Values estimated by a neural network (not first-principles results)

Calculations on orthorhombic Cd$_{3}$Se$_{4}$TeZn$_{2}$ (Imm2) with ML-r²SCAN shifted to the HSE06 gap yield a birefringence at 589 nm of 0.060.